# A fitted model's guesses for known or invented materials

We ran ML-r²SCAN+U and HSE06 on CoGe$_{2}$F$_{6}$ [#15] and found that its static k value is 8.